# Predictions of a model fitted to DFT for possibly hypothetical materials (not calculations)

* KCrF4 (space group C2/m): ML-r2SCAN+U shear modulus 25 GPa
* ordered Rb0.5Na0.5YO2 (space group C2/m): ML-PBEsol shear modulus 48 GPa
* Pa6Nb2FeB10C20 (space group Pmmn): ML-r2SCAN shear modulus 172 GPa
* Sc7Fe21Pd8 (space group P63/mmc): ML-r2SCAN shear modulus 55 GPa
* FePd2Ir5 (space group I4/mmm): ML-r2SCAN shear modulus 140 GPa
* YSe2 (space group P4/nmm): ML-PBEsol shear modulus 39 GPa
* Ba5La5Ta3V2O25 (space group Pc): ML-r2SCAN+U shear modulus 50 GPa
* C46H26Cl6 (space group P-1): ML-r2SCAN+rVV10 shear modulus 6 GPa
* Sr3W2O7 (space group I4/mmm): ML-PBEsol shear modulus 76 GPa
* SrAuSi2 (space group P21/m): ML-r2SCAN shear modulus 46 GPa
* Tl4SrTeS2 (space group I4/mcm): ML-r2SCAN+rVV10 shear modulus 18 GPa
* Y2RhAuAl4 (space group Amm2): ML-r2SCAN shear modulus 58 GPa